Estimated by a model fitted to DFT

1. monoclinic Ga$_2$O$_3$, N$_\text{O}$-Ta$_\text{Ga}$: surrogate HSE (remark: shallow levels aren't counted) E(4+/3+) - E$_{VBM}$ 0.33 eV
2. c-Si, Al$_\text{Si}$-Mn$_\text{i}$: ML-HSE (remark: shallow levels aren't counted) E(+/0) - E$_{VBM}$ 0.88 eV
3. B4 ZnO, Be$_\text{i}$-N$_\text{i}$: ML-HSE (remark: shallow levels aren't counted) E$_{CBM}$ - E(2+/+) 2.3 eV
4. zinc-blende SiGe (space group F$\bar{4}$3m, #216), Bi$_\text{Si}$-P$_\text{Si}$, ordered alloy: ML-estimated HSE (remark: shallow levels aren't counted) E(2+/0) - E$_{VBM}$ 0.73 eV
5. bixbyite Sc$_2$O$_3$, V$_\text{O}$-mediated C$_\text{O}$ diffusion, neutral charge state: ML-predicted HSE migration barrier 2.05 eV
6. α-Al$_2$O$_3$, Sn$_\text{Al}$-O$_\text{i}$: ML-HSE pairing energy for E$_F$ at the VBM (energy released on pairing) -0.44 eV
7. hafnon (HfSiO$_4$), Te$_\text{O}$-Cl$_\text{i}$: ML-predicted HSE pairing energy for neutral defects (energy released on pairing) 0.88 eV
8. InGaZnO$_4$ (indium gallium zinc oxide) (space group P2/m, #10), Lu$_\text{Ga}$-Sr$_\text{Ga}$, ordered alloy: ML-predicted HSE pairing energy for (Lu$_\text{Ga}$-Sr$_\text{Ga}$)$^{×}$ from Lu$_\text{Ga}^{×}$ + Sr$_\text{Ga}^{×}$ (energy released on pairing) 0.13 eV